Surrogate-model predictions

According to ML-estimated r2SCAN+rVV10, orthorhombic BaMgF4(010) covered by body-centered cubic Na(110) (remark: this method failed a lab check: work of separation) has a work of separation of 0.38 J/m².

At the ML-estimated r2SCAN+rVV10 level, matlockite-type PbBrF(001) covered by spinel ZnRh2O4(100) shows a work of separation of 0.97 J/m².